ML estimates for materials that may not exist

A (111) slab of Sr<sub>3</sub>Ga<sub>2</sub>Sb<sub>4</sub> (strontium gallium antimonide) [C2/c] (from the bulk band edges) was studied in ML-r²SCAN+rVV10, where its ionization potential equals 3.47 eV. Within ML-PBEsol+U, Na<sub>4</sub>Mn<sub>5</sub>O<sub>12</sub> (sodium manganese oxide) [C2/c] (remark: without LO-TO splitting) is found to have a highest phonon wavenumber at q = 0 (without LO–TO splitting) of 682 cm^-1. Within ML-r²SCAN, the (001) surface of BaMg3Zn2 [C2/m] is found to have a specific surface energy of 0.63 J m-2. Within ML-r²SCAN+rVV10, KIn<sub>3</sub>Cl<sub>6</sub> (potassium indium chloride) [R-3] is found to have an effective mass (holes) of 4.0 m0. Within ML-r²SCAN+rVV10 with HSE06 band edges, GdAlO<sub>3</sub> (100) (Pnma) grown on InSe (0001) (P-6m2) (remark: 4f levels left out) is found to have a valence band offset (GdAlO<sub>3</sub> relative to InSe) of -1.89 eV. Neutral Vac<sub>S</sub> in Li<sub>3</sub>Ca<sub>2</sub>PaCuBS<sub>8</sub> [P-1] (S-rich limit) was studied in ML-r²SCAN+rVV10, where its E<sub>f</sub> equals 3.45 eV. BaRe2Tc3P3 [P2] was studied in ML-r²SCAN, where its predicted band-gap energy equals 0.00 eV. amorphous Si94Ga6 oxynitride with 5% N was studied in ML-r²SCAN+rVV10 (remark: a learned potential made the glass), where its elastic modulus equals 75 GPa. Neutral Vac<sub>Ba</sub> in Ba<sub>5</sub>TaAuO<sub>11</sub> (barium tantalum gold oxide) [C2/c] (Ba-rich limit) was studied in ML-r²SCAN, where its E<sub>f</sub> equals 7.85 eV. Within ML-r²SCAN+rVV10 with HSE06 band edges, RhF<sub>3</sub> (10-14) (R-3c) grown on YScO<sub>3</sub> (100) (Pnma), lattice match 2 is found to have a valence band offset (RhF<sub>3</sub> relative to YScO<sub>3</sub>) of 0.38 eV. Within ML-r²SCAN, TiNbSn<sub>2</sub> intermetallic [P6/mmm] is found to have an electron-phonon resistivity at 300 K of 41.9 micro-ohm cm. Within ML-r²SCAN, Ta<sub>11.6</sub>Si<sub>10.9</sub>Al<sub>10.6</sub>O<sub>66.8</sub> glass (remark: a learned potential made the glass) is found to have a form. energy of -2.97 eV atom⁻¹. A dilute Ca solute in body-centered cubic Nb was studied in ML-r²SCAN, where its solution energy E<sub>sol</sub> (elemental solute reference) equals 2.32 eV. Within ML-r²SCAN+rVV10 with HSE06 band edges, AlSb (100) (F-43m) grown on SnSe (010) (Cmcm) is found to have a valence band offset (AlSb relative to SnSe) of 0.21 eV. Within ML-r²SCAN+rVV10 with HSE06 band edges, Cu<sub>15</sub>Si<sub>4</sub> (110) (I-43d) on a FeP<sub>2</sub> (101) (Pnnm) substrate (remark: this method failed a lab check) is found to have a Schottky barrier height for electrons of 0.77 eV. Within ML-HSE, F on O's site in MgMoO4 [C2/m] (remark: further charges may be stable) is found to have a (0/1-) thermodynamic transition level above the valence band edge of 4.96 eV. Within ML-r²SCAN+rVV10 with HSE06 band edges, HfSe<sub>3</sub> (001) (P2<sub>1</sub>/m) grown on NaH (100) (Fm-3m) is found to have a valence band offset (HfSe<sub>3</sub> relative to NaH) of -0.10 eV. Within ML-r²SCAN+rVV10, HfSiS (001) (P4/nmm)/TaNi<sub>2</sub> (001) (I4/mmm) (remark: this method failed a lab check) is found to have an interfacial work of separation of 1.93 J m-2. A (0001) slab of Ru<sub>2</sub>Ag<sub>2</sub>Si (ruthenium silver silicide) [P-3m1] was studied in ML-r²SCAN, where its specific surface energy equals 0.88 J m-2. Within ML-r²SCAN, the ZrO<sub>2</sub>–V<sub>3</sub>Si interface (remark: a learned potential made the glass) is found to have a work of separation W<sub>sep</sub> without relaxation of 3.02 J m-2. Within ML-r²SCAN+rVV10 with HSE06 band edges, YScO<sub>3</sub> (001) (Pnma) grown on BaSe (100) (Fm-3m), lattice match 2 is found to have a valence band offset (YScO<sub>3</sub> relative to BaSe) of -1.30 eV. Within ML-r²SCAN, SnCd(AuO<sub>3</sub>)<sub>2</sub> [R-3] is found to have a CBM effective mass of 1.29 m0. Na2YGaI6 [P1] was studied in ML-r²SCAN+rVV10, where its CBM effective mass equals 1.62 m0. TiC (100) (Fm-3m)/Nb<sub>2</sub>C (100) (Pnma) was studied in ML-r²SCAN+rVV10 (remark: this method failed a lab check), where its interfacial work of separation equals 3.41 J m-2. Within ML-r²SCAN, a (112) slab of Ba<sub>3</sub>Au<sub>4</sub>V<sub>4</sub> intermetallic [Immm] is found to have a work function φ of 2.92 eV. Ag<sub>6</sub>PdAl intermetallic [P4/mmm] was studied in ML-r²SCAN, where its plasma frequency ω<sub>p</sub> equals 7.06 eV. Within ML-r²SCAN+rVV10, Co (0001) on a FeB-structured TiSi (001) substrate (remark: this method failed a lab check) is found to have an interfacial work of separation of 3.67 J m-2. glassy La₀.₇₆Ti₀.₂₄O₁.₆₂ was studied in ML-r²SCAN+rVV10 (remark: a learned potential made the glass), where its material density equals 5.82 g/cm^3. A (10-11) slab of Pd<sub>3</sub>Pb<sub>2</sub>Al intermetallic [P6<sub>3</sub>/mmc] was studied in ML-r²SCAN+rVV10, where its specific surface energy equals 1.14 J m-2. Si<sub>26.9</sub>Zr<sub>5</sub>La<sub>1.7</sub>O<sub>66.4</sub> glass was studied in ML-r²SCAN+rVV10 (remark: a learned potential made the glass), where its elastic modulus equals 66 GPa. Within ML-r²SCAN, La<sub>12</sub>Hf<sub>24</sub>InFe<sub>2</sub>Co<sub>3</sub> [Cmmm] is found to have a modulus of elasticity in shear of 31.6 GPa. a Nb<sub>3</sub>Au<sub>2</sub>/ZnO (000-1) stack was studied in ML-r²SCAN, where its areal energy density of the interface equals -0.83 J m-2.